Estimates for ideal, clean interfaces

[surrogate r2SCAN+rVV10] P42/mnm IrO2(100) grown on F-43m ScNiBi(110) (remark: this method failed a lab check: work of separation): work of separation = 3.6 J/m²
[surrogate r2SCAN+rVV10] Pm-3m TiIr3(110) grown on Pm-3m VIr3(100): work of separation = 6 J/m²
[surrogate r2SCAN+rVV10] Cmcm HfGe2(010) grown on Ibam V6Si5(010): work of separation = 3.2 J/m²
[surrogate r2SCAN+rVV10] Pca21 ZrO2(110) grown on Cmcm NaAlF4(010): work of separation = 1.3 J/m²
[surrogate r2SCAN+rVV10] Ce(001)/Si2N2O(010) (remark: this method failed its lab check): work of separation = 2.7 J/m²
[surrogate r2SCAN+rVV10] Im-3m Ta(110) grown on Pm-3m NbRh3(100): work of separation = 6 J/m²
[surrogate r2SCAN+rVV10] Cmcm FeAl6(001) on I41/amd CaCrO4(100) (remark: this method failed a lab check: work of separation): work of separation = 2.2 J/m²
[surrogate r2SCAN+rVV10] I4/mmm Pt2Si(112) grown on Fddd Ag2SO4(011) (remark: this method failed a lab check: work of separation): work of separation = 1.3 J/m²